# Machine-learning estimates for possibly hypothetical materials (not simulated directly)

MgGd2O2Po2 (P-4m2), Nb_{Po}
functional: an ML model of the study of a defect (r²SCAN, against HSE06's band edges)
remark: further charges may be stable
E_form (mid-gap Fermi level, growth conditions favoring the defect): 3.14 eV

K4SiSe2S2 (P2_12_12), (011)-oriented surface
functional: ML-r²SCAN+rVV10
ionisation energy: 3.73 eV

CaAu6Al4 (P-6m2), neutral Al vacancy, Al-rich
functional: ML-r2SCAN meta-GGA
formation energy E_f: 1.09 eV

Im-3m Li (111)/Pm-3m TlCl (110)
functional: ML-r²SCAN+rVV10 with HSE06 band edges
remark: this method failed a lab check
Ec − EF at the interface: -0.30 eV